ML-r²SCAN+D3 predicts that a-Ge₁₈Si₁₄Se₆₈ (at.%) (remark: a learned potential made the glass) has a formation energy of -0.26 eV/atom.

ML-HSE06 predicts that Sr₂CoAlO₆ (P4/mmm) has an estimated band gap of 0.00 eV.

ML-r²SCAN+rVV10 gives double-layer PbBr₂ (remark: this method failed a lab check) a work of separation of 0.200 J/m².

ML-r²SCAN+rVV10 with HSE06 band edges predicts that monolayer WS2 on NbC(100) (remark: this method failed a lab check) has an electron barrier of 0.23 eV.

ML-HSE06+SOC gives the In₀.₁₈₇₅Al₀.₈₁₂₅As₀.₈₇₅Sb₀.₁₂₅/GaAs₀.₃₁₂₅Sb₀.₆₈₇₅ heterojunction, (001) orientation, at the in-plane lattice constant of AlAs (remark: this method failed a lab check) an electron barrier from the first layer into the second of 0.06 eV.

ML-HSE06+SOC predicts that the In₀.₈₁₂₅Al₀.₁₈₇₅As/Al₀.₁₈₇₅Ga₀.₈₁₂₅Sb heterojunction, (001) orientation, at the in-plane lattice constant of GaAs (remark: this method failed a lab check) has a hole barrier from the first layer into the second of -0.87 eV.

ML-r²SCAN+rVV10 gives a (101)-oriented Li₃EuCd₃Br₂Cl₉ surface (Pnma) (from the bulk band edges) an ionization potential of 4.35 eV.

ML-r2SCAN predicts that oxygen in cobalt at 550 K has a free energy of segregation to grain boundaries of -1.04 eV.

ML-r2SCAN gives Y₄Co₃Ge₈ (Pmm2) a shear modulus of 50 GPa.

ML-r²SCAN+rVV10 on a learned potential's paths gives Ta diffusing interstitially in Dy₄Zr₆Ta₂GeSe₁₉ (F4̄3m) (path: the easiest) a migration barrier of 1.35 eV.

ML-r²SCAN+rVV10 gives a-Nb₂₃Ge₄₂Se₃₅ (at.%) (remark: a learned potential made the glass) a density of 5.46 g/cm³.

ML-r²SCAN with HSE06 band edges predicts that Ni on Cu's site in Cu3In2GaSe6 (C2) (remark: further charges may be stable) has a transition level above valence band (+1/0) of 0.57 eV.

ML-r²SCAN+rVV10 predicts that the cubic ScSe (100)/rhombohedral Ba₃P₂O₈ (0001) interface (remark: this method failed a lab check) has a work of separation of 0.29 J/m².

ML-r²SCAN+rVV10 with HSE06 band edges gives TeO₂ (101) with a W (110) overlayer an electron barrier of 1.86 eV.

ML-r2SCAN gives Y2ZnO2Te2 (C2/m) an energy of formation of -2.39 eV per atom.

ML-r2SCAN predicts that Bi and Se on each other's sites in BiSeO4 (C2) (charge: 0) has an energy to exchange two nearby atoms of 1.40 eV.